README: all listed values are machine-learned estimates of what the stated method would give and should not be cited as calculations or measurements. Some random noise has been added.

Applied to interstitial Hf placed at the TiOs-on-Si(111) interface (remark: an idealized interface), estimated r2SCAN gives the dopant segregation energy as -3.4 eV.
Note that the estimated r2SCAN dopant segregation energy for the O_i defect located at the Ge(111)/Zr2Rh (relaxed from COD 1524522) boundary (remark: an idealized interface) is -2.3 eV.
Result for interstitial Pt in the interfacial region of Mg/Si(110) (remark: an idealized interface), estimated r2SCAN level, segregation energy (dopant energy at the best interface site minus that inside the semiconductor): -3.51 eV.
Result for substitutional C on the Si site at the interface of Sb on Si(110) (remark: an idealized interface), estimated r2SCAN level, segregation energy (minimum dopant energy over interface sites minus its energy within the semiconductor): -0.3 eV.
Turning to an extra Zr atom between lattice sites at the junction of YSn3 (relaxed from COD 4343790) and Ge(001) (remark: an idealized interface), the estimated r2SCAN segregation energy amounts to about -2.3 eV.
The estimated r2SCAN result for the solute segregation energy (energy with the dopant at its preferred interface site less that with it in the semiconductor) of an interface between Ir (fcc) and Si(110) containing one S atom in place of a host Si atom (remark: an idealized interface) is -1.7 eV.
Entry for a single Cr interstitial sitting between the Ti3Rh5 film and the Si(110) surface (remark: an idealized interface): estimated r2SCAN interfacial segregation energy (energy at the preferred interface site, taking the semiconductor interior as zero) = -1.87 eV.
Estimated segregation energy per dopant atom for the F_i defect at the buried interface of YCu5-covered Si(001) (remark: an idealized interface) (estimated r2SCAN): -2.02 eV.
For the Y/Si(001) interface with the Sc_i defect (remark: an idealized interface), the segregation energy (negative when the best interface site is more stable than a site inside the semiconductor) expected from estimated r2SCAN is about -1.73 eV.
The estimated r2SCAN data give the dopant segregation energy for one H atom in an interstitial position sitting between the HfSn (relaxed from COD 2310242) film and the Ge(001) surface (remark: an idealized interface) as about -1.55 eV.
With exchange and correlation described by estimated r2SCAN, the best-site segregation energy for a single Na interstitial at the interface of Zr2Si (relaxed from COD 2310931) on Si(111) (remark: an idealized interface) is -0.67 eV.
The estimated r2SCAN number for the dopant segregation energy (best interface site relative to the semiconductor interior, negative if the interface is preferred) of a single Ta interstitial at the ZrGa2/Ge(001) interface (remark: an idealized interface) is about -3.60 eV.
What does estimated r2SCAN give for the segregation energy (energy change on moving the dopant from inside the semiconductor to its most stable interface site) of an interface between Ga (α-gallium) and Si(001) containing Zr at an interstitial site (remark: an idealized interface)? -2.3 eV.
If you need the bulk-to-interface segregation energy for one Zr atom in an interstitial position placed at the VIr3-on-SiGe(110) interface (remark: an idealized interface), estimated r2SCAN gives -1.68 eV.
Estimated r2SCAN predicts the bulk-to-interface segregation energy for the AuCu/Si(001) interface with Au at an interstitial site (remark: an idealized interface) to be -1.67 eV.
